ML estimates for known or invented materials:

[ML-DFT (r2SCAN)] amorphous SiO2/HfO2 with an oxide layer of 75% Ta and 25% Gd (remark: a learned potential made the glass; this method failed a lab check; the HfO2 is largely crystalline): threshold voltage shift ΔVth = -0.173 V
[ML-r²SCAN+rVV10 with HSE06 band edges] InAlTe₃ (Cc), In-site Sn, at the defect's most favorable μ limit (remark: further charges may be stable): energy of defect formation with the Fermi level at the gap centre = 0.74 eV
[ML-r²SCAN+U+rVV10 and PBEsol+U] CsBrI₃ (Ima2): ε(0) = 11.3
[ML-r²SCAN+rVV10] C₂₁H₁₅FO₂ (P2₁): estimated Eg = 2.71 eV
[ML-r²SCAN+rVV10] bilayer Pt2AlS3 (remark: this method failed a lab check): work of separation W_sep = 0.455 J m⁻²
[ML-DFT (r2SCAN)] amorphous Fe₀.₄₂Co₀.₃₂Ni₀.₁₅Zr₀.₁₁ alloy (remark: a learned potential made the glass): density = 8.07 g/cm^3
[ML-DFT (r2SCAN)] amorphous Sb31Ge36Ga13Se20 (remark: a learned potential made the glass): εs = 27.0
[ML-r²SCAN+rVV10 with HSE06 band edges] tetragonal SrGa₄(101) contact on trigonal hafnium disulfide (0001) (remark: this method failed a lab check): n-type Schottky barrier = 0.28 eV
[ML-r²SCAN+U and HSE06] SrVO3 (P-1): ε(0) = 13.8
[ML-r²SCAN+rVV10 with HSE06 band edges] ruthenium(112̄0)/WSi₂N₄ monolayer contact (remark: this method failed a lab check): n-type Schottky barrier = 0.57 eV
[ML-HSE06 + spin-orbit coupling] InGaSb (In content 25%)/gallium phosphide heterojunction, coherently strained to (001)-oriented In₀.₀₆₂₅Ga₀.₉₃₇₅As (remark: this method failed a lab check): valence band step from GaP to In₀.₂₅Ga₀.₇₅Sb = 1.41 eV
[ML-r²SCAN with hybrid band edges] amorphous Ta₀.₆La₀.₄O₂.₁/tungsten disulfide monolayer interface (remark: a learned potential made the glass; this method failed a lab check): CBO (Ta₀.₆La₀.₄O₂.₁ minus WS₂) = 1.88 eV
[ML-r²SCAN+rVV10] silver(001) in contact with FeSi-type rhodium silicide (001) (remark: this method failed a lab check): W_sep = 2.09 J m⁻²
[ML-r²SCAN+rVV10] molybdenum(110) in contact with thortveitite-type yttrium disilicate (111) (remark: this method failed a lab check): W_sep = 1.46 J m⁻²
[ML-DFT (r2SCAN)] Y4SnAl3 (Im-3m): estimated Eg = 0.00 eV
[an ML model of a dielectric-dependent hybrid + spin-orbit coupling] β-Al₀.₂₅In₀.₂₅Ga₁.₅O₃/β-(Al₀.₃₇₅Ga₀.₆₂₅)₂O₃ heterojunction, coherently strained to (010)-oriented β-Al₁.₅In₀.₂₅Ga₀.₂₅O₃ (remark: this method failed a lab check): valence band step from β-Al₀.₇₅Ga₁.₂₅O₃ to β-Al₀.₂₅In₀.₂₅Ga₁.₅O₃ = 0.03 eV